Estimates, from a fitted model

# ML-estimated index n; ML-estimated total thermal conductivity [W m⁻¹ K⁻¹]; ML-estimated volume per atom [Å³]; ML-estimated Young's modulus [GPa]
AgAlH2CO5 1.69, 1.5, 10.0, 70
Ca2ZnSO6 1.69, 2.0, 12.3, 100
monoclinic potassium copper bromide (KCuBr3) (P21/c, monoclinic) 1.90, 0.68, 28, 19
NH4FeF3 1.48, 2.0, 9.0, 46
Ca0.0875Sr0.0875Zn0.273Pb0.552F2 1.69, 0.74, 14.6, 63
BaNaF3 1.46, 2.7, 15.6, 74
PrBO3 1.87, 2.7, 12.1, 140
DyPBr3Cl3 1.89, 0.8, 31, 16
lanthanum gallium fluoride (LaGaF6) 1.50, 2.5, 13.2, 80
Na2Ca2S3O12 1.54, 1.8, 12.8, 61
ScSF 2.24, 5.6, 17.3, 110
monoclinic FeH4Br2O2 (C2/m, monoclinic) 1.75, 1.7, 13.7, 33
Pr0.1Ca0.9HPO4 1.61, 1.9, 11.5, 80
cubic tin calcium sulfide (Sn0.2Ca0.8S) (Fm-3m, cubic) 2.52, 2.1, 23, 90
FeK3C6O6 1.64, 2.5, 16.3, 41
rubidium potassium oxide (Rb3KO2) 1.77, 1.3, 24, 27